Estimates, from a fitted model

Columns: ML-estimated Debye temperature [K]; ML-estimated formation enthalpy [eV atom⁻¹]
Sr2CuTe0.32W0.68O6 is 380 -2.4
HoAl4Si2Ir is 410 -0.67
MgCsSb is 180 -0.69
Y2PtSb2 is 260 -1.2
SmIr0.468Ru0.312Sb2.08 is 230 -0.8
Ni0.3Sc0.7SbS is 290 -1.1
Pd2SnGe2 is 250 -0.42
BaSbSc is 220 -1.0
Ga2Ni4Pr (I-4c2) is 320 -0.50
Ni0.02O0.98 is 220 0.06
CrCuSe4Zn2 (F-43m) is 230 -0.65
ErSn6Rh6 is 310 -0.63
SrRu2 is 220 0.11
Cr1.71Fe0.29GeC is 500 -0.11
Ni0.17Re0.83 is 400 -0.08
Y3In4Pd3 is 240 -0.8